Approximate values: calculated results with some random noise added.

The entry for the arsenic dopant replacing silicon at site 4 of atomic plane 3 (coordinated by 4 Si) at the interface between silicon and amorphous Ti₀.₅₀Si₀.₅₀, sample 14 records the approximate HSE06+SOC E_seg (bulk → site) as -1.00 eV.
Note on substitutional Sb on Si site 2 (3 Ti and 4 Si neighbors) in layer 1 of the a-Ti₀.₆₂Si₀.₃₈/Si interface (sample 2): E_seg (bulk → site) with approximate r²SCAN (VASP, relaxed) is about -0.91 eV.
With approximate r²SCAN (VASP, relaxed), the E_seg (bulk → site) for a-Ti₀.₅₀(Si,Ge)0.50/Si₀.₅Ge₀.₅ contact sample #16 with Si-site P (plane 1, site #3, neighbors 2 × Ti, 1 × Ge, 2 × Si) is about -1.4 eV.
The short answer is that the approximate r²SCAN (VASP, relaxed) E_seg (bulk → site) for S replacing Ge in layer 1 at an amorphous Ti₀.₃₃(Si,Ge)0.67 contact to Si₀.₅Ge₀.₅ (sample 2, site 3, nearest neighbours: 1 Ti, 2 Ge, 1 Si) is about -1.8 eV.
According to approximate r²SCAN (VASP, relaxed), the E_seg (bulk → site) for the As-doped a-Ti₀.₃₃(Si,Ge)0.67/Si₀.₅Ge₀.₅ contact (sample 2, dopant on Ge site 5 of the film, next to 5 Ti, 1 Ge and 1 Si) equals -1.16 eV.
We report the approximate r²SCAN (VASP, relaxed) E_seg (bulk → site) for substitutional Sn on Si site 2 (3 Ti and 3 Si neighbors) in layer 1 of the a-Ti₀.₅₀Si₀.₅₀/Si interface (sample 23) as about -0.37 eV.
The E_seg (bulk → site) obtained with approximate r²SCAN (VASP, unrelaxed, cutoff ev: 500, datasets: semicore) for the Ga impurity occupying Si site 6 in layer 2 of an amorphous Ti₀.₅₀Si₀.₅₀ contact to Si (2 Ti and 4 Si neighbors, wide sample 3) is about -0.8 eV.
